Estimated by a model fitted to DFT

According to surrogate r²SCAN+rVV10, Ca(001) on Al2O3(100) (β-gallia structure) (remark: this method failed a lab check: a work of adhesion's change between two substrates) has an interface separation energy of 0.44 J/m².

At the surrogate r²SCAN+rVV10 level, TbZn(100) (Pm$\bar{3}$m) on top of Ga$_{2}$AsP(100) (P$\bar{4}$m2) [zincblende (110)] (remark: this method failed a lab check: work of separation) shows a work of separation per unit area of 2.35 J/m².

At the surrogate r²SCAN+rVV10 level, La(001) deposited on corundum-type Al$_{2}$O$_{3}$(11$\bar{2}$0) (remark: this method failed a lab check: a work of adhesion's change between two substrates) shows an interface separation energy of 1.4 J/m².

According to surrogate r²SCAN+rVV10, Ir$_{2}$Si(001) (Pnma) on top of AlP(110) (F$\bar{4}$3m) (remark: this method failed a lab check: work of separation) has a work of separation per unit area of 2.65 J/m².

At the surrogate r²SCAN+rVV10 level, I4/mmm Sr3Ti2O7(001) on P-3m1 SrZn2P2(10-11) shows a work of separation per unit area of 1.04 J/m².

At the surrogate r²SCAN+rVV10 level, La(001) deposited on Si-terminated W$_{5}$Si$_{3}$(110) (remark: this method has passed no lab check, and failed one on pairs that react) shows an interface separation energy of 2.71 J/m².

At the surrogate r²SCAN+rVV10 level, Pm-3m ScRh3(110) on F-43m ScNiBi(110) (remark: this method failed a lab check: work of separation) shows a work of separation per unit area of 3.12 J/m².

At the surrogate r²SCAN+rVV10 level, Amm2 BaTiO3(010) on R-3c AlF3(10-14) shows a work of separation per unit area of 1.45 J/m².